Neither calculated nor measured, every value below is a machine-learned model's estimate of what the named method would find. Some random noise has been added.

Note that the surrogate r2SCAN+rVV10 separation energy per unit area (after relaxation, impurity kept on the side that minimizes the energy) for BaO-ended cubic perovskite-type BaTiO3(001) coated with Mo(110), with 12.6 O atoms per square nanometre at the boundary (remark: this method failed a lab check: a work of adhesion's change between two substrates) is 1.13 J/m².
Within the surrogate r2SCAN+rVV10 approximation, the relaxed adhesion energy (work per area to split the interface, minimized over which surface keeps the impurity) for rock salt-type VC(001) covered first with F at 0.43 monolayer coverage and then with NiAl(110) (remark: this method has passed no lab check, and failed one on pairs that react) takes the value 0.9 J/m2.
Surrogate r2SCAN+rVV10 impurity-modified work of separation for polar orthorhombic hafnia-type HfO2(100) covered first with N impurities at 2.0e14 cm⁻² and then with Rh(001) (remark: this method failed a lab check: a work of adhesion's change between two substrates): 1.5 J/m².
For the Au(001)/C-ended tungsten carbide-type WC(0001) stack with C at 0.91 monolayer coverage between the layers (remark: this method has passed no lab check, and failed one on pairs that react), the work of separation (relaxed, with the impurity staying on whichever surface gives the lower energy) expected from surrogate r2SCAN+rVV10 is 0.5 J/m2.
The surrogate r2SCAN value of the interfacial work of separation for Au(111) on RuO2(110) (rutile structure) with 6.8 Cl atoms per square nanometre between them (remark: not checked against measurements) is about 0.5 J/m2.
The surrogate r2SCAN interfacial work of separation (both surfaces relaxed, impurity retained by the one that binds it more strongly) for the Pb(111)/scheelite-type HfGeO4(112) junction incorporating 4.7 N atoms per square nanometre (remark: not checked against measurements) is about 0.13 J/m².
The surrogate r2SCAN+rVV10 number for the relaxed separation work (lower of the values for leaving the impurity on the film or on the substrate) of a film of Pt(111) on fluorite-type SrF2(110) with 0.82 ML of F at the interface (remark: this method failed a lab check: a work of adhesion's change between two substrates) is 0.9 J/m².
Using surrogate r2SCAN+rVV10, we find that the relaxed interfacial work of separation for the Rh(111)/delafossite-type PtCoO2(11-20) interface with 1/3 ML of B (remark: this method has passed no lab check, and failed one on pairs that react) is 3.3 J/m2.
